amorphous In54As29Hf17 oxide / ML-r2SCAN+rVV10 (remark: a learned potential made the glass) / Young's modulus: 99 GPa
amorphous Bi42.7Mg2.7O30N24.5 / ML-r2SCAN+rVV10 (remark: a learned potential made the glass) / Young's modulus: 44.1 GPa
amorphous Si33.1Ti6.8O21.1N39.1 / ML-r2SCAN+rVV10 (remark: a learned potential made the glass) / Young's modulus: 177 GPa
amorphous Sn-Zn-Si-Nb-O (cation ratio Sn:Zn:Si:Nb = 40:30:19:11) / ML-r2SCAN+rVV10 (remark: a learned potential made the glass) / Young's modulus: 100 GPa
amorphous Zn48Sn30Si22 oxide / ML-r2SCAN+rVV10 (remark: a learned potential made the glass) / Young's modulus: 99 GPa
amorphous B-In-Si-O (cation ratio B:In:Si = 45:29:26) / ML-r2SCAN+rVV10 (remark: a learned potential made the glass) / Young's modulus: 62 GPa
amorphous indium-arsenic-selenium (25 at.% In, 42 at.% As and 33 at.% Se) / ML-r2SCAN+rVV10 (remark: a learned potential made the glass) / Young's modulus: 32.5 GPa
amorphous B34.6Si9.2O28.1N28.1 / ML-r2SCAN+rVV10 (remark: a learned potential made the glass) / Young's modulus: 88 GPa
amorphous B0.606C0.212N0.182:H (34 at.% H, ρ = 2.471 g/cm³) / ML-r2SCAN+rVV10 (remark: a learned potential made the glass) / Young's modulus: 356 GPa
amorphous Te-Ta-O (cation ratio Te:Ta = 59:41) / ML-r2SCAN+rVV10 (remark: a learned potential made the glass) / Young's modulus: 62 GPa
amorphous Si27.7Sr9.8B3.3O38N21.4 / ML-r2SCAN+rVV10 (remark: a learned potential made the glass) / Young's modulus: 89 GPa
amorphous Zr48Cu37Ti15 oxide / ML-r2SCAN+rVV10 (remark: a learned potential made the glass) / Young's modulus: 119 GPa